Machine-learning estimates, not calculations

- I4/mmm La2BiO2(103) on P4/mmm FePt(101): estimated r2SCAN+rVV10 separation work 1.61 J/m²